Estimates for ideal, clean interfaces

With ML-r²SCAN+rVV10, we obtain for the samarium(0001) (P6_3/mmc)/Sb2Te(0001) (P-3m1) interface an ideal work of separation (W_sep) of 1.86 J/m2. With ML-r²SCAN+rVV10, we obtain for Fm-3m LaH2(111) on P6422 TaSi2(10-11) an ideal work of separation (W_sep) of 2.17 J/m2. With ML-r²SCAN+rVV10, we obtain for a film of osmium(0001) on zirconium disilicide (001) (remark: this method has passed no lab check, and failed one on pairs that react) a separation work of 4.07 J/m2. With ML-r²SCAN+rVV10, we obtain for the Bi2Te2S(0001) (R-3m)/germanium dioxide (100) (P4_2/mnm) interface an ideal work of separation (W_sep) of 0.22 J/m2. Calculations on the hafnium(0001) (P6_3/mmc)/SrMg2Bi2(0001) (P-3m1) interface with ML-r²SCAN+rVV10 (remark: this method failed a lab check: work of separation) yield an ideal work of separation (W_sep) of 1.72 J/m2. Calculations on the scandium monoselenide (100) (Fm-3m)/VTc(110) (Pm-3m) interface with ML-r²SCAN+rVV10 yield an ideal work of separation (W_sep) of 2.22 J/m2. Calculations on I4/mmm WSi2(110) on F-43m GaAs(110) with ML-r²SCAN+rVV10 (remark: this method failed a lab check: work of separation) yield an ideal work of separation (W_sep) of 1.54 J/m2. Calculations on the Zr3AlN(001) (Cmcm)/scandium diboride (11-20) (P6/mmm) interface with ML-r²SCAN+rVV10 yield an ideal work of separation (W_sep) of 3.52 J/m2. Calculations on the tantalum disilicide (0001) (P6_422)/Zr5Al3C(0001) (P6_3/mcm) interface with ML-r²SCAN+rVV10 yield an ideal work of separation (W_sep) of 3.77 J/m2. With ML-r²SCAN+rVV10, we obtain for the Ni2In3(01-11) (P-3m1)/Nb3Pt(111) (Pm-3n) interface an ideal work of separation (W_sep) of 3.21 J/m2. With ML-r²SCAN+rVV10, we obtain for Pm-3m YZn(100) on P63mc ZnS(10-10) [4H polytype] (remark: this method failed a lab check: work of separation) an ideal work of separation (W_sep) of 2.09 J/m2. Calculations on C2/m TaAs2(20-1) on P63/mmc Lu(0001) with ML-r²SCAN+rVV10 yield an ideal work of separation (W_sep) of 3.47 J/m2. Calculations on the TaRu(101) (P4/mmm)/vanadium nitride (100) (Fm-3m) interface with ML-r²SCAN+rVV10 yield an ideal work of separation (W_sep) of 3.2 J/m2. With ML-r²SCAN+rVV10, we obtain for the SrPd5(0001) (P6/mmm)/tantalum(100) (Im-3m) interface an ideal work of separation (W_sep) of 4.91 J/m2. Calculations on the dysprosium dihydride (111) (Fm-3m)/titanium silicon carbide (0001) (P6_3/mmc) interface with ML-r²SCAN+rVV10 yield an ideal work of separation (W_sep) of 2.91 J/m2. Calculations on the CoGa(111) (Pm-3m)/discandium carbide (0001) (P-3m1) interface with ML-r²SCAN+rVV10 yield an ideal work of separation (W_sep) of 3.58 J/m2.